Estimated by a model fitted to DFT

When hexagonal strontium(10-10) on top of cubic lanthanum monosulfide (100) is calculated with estimated r2SCAN+rVV10, the work of interfacial separation is 0.7 J/m².